Learned estimates of DFT results for real and hypothetical materials.

When La2Mo3Ga (space group R-3m) is calculated with ML-r²SCAN, quasi-harmonic to first order, the mean linear thermal expansion coefficient at 300 K from r2SCAN is 10 ppm/K. When Cs2CaMgSb2 (space group P-4m2) is calculated with ML-r²SCAN+rVV10, the αV/3 at 300 K is 18 ppm/K. When Be6BPO4N4 (space group Pmn21) is calculated with ML-r²SCAN, quasi-harmonic to first order, the mean linear thermal expansion coefficient at 300 K from r2SCAN is 4 ppm/K. We ran ML-r²SCAN+rVV10, quasi-harmonic to first order on CuHg₂Be₂GaTe₆ (space group P2₁, monoclinic) and found that its mean linear thermal expansion coefficient at 300 K from r2SCAN is 9 ppm/K.